# Machine-learning estimates

formula; symmetry; case; theory; remark; result
Co₃Si; Fm3̄m; pair of Co_Si and Si_Co antisite defects, charge: 0; ML-r²SCAN; -; formation energy of a pair of neighbouring anti-site defects 0.6 eV
Al₀.₈₁₂₅Ga₀.₁₈₇₅As₀.₆₈₇₅P₀.₃₁₂₅/AlSb₀.₇₅P₀.₂₅ heterojunction on GaAs(001); -; -; ML-HSE06 + spin-orbit coupling; this method failed a lab check; valence-band edge of Al₀.₈₁₂₅Ga₀.₁₈₇₅As₀.₆₈₇₅P₀.₃₁₂₅ above that of AlSb₀.₇₅P₀.₂₅ -1.0 eV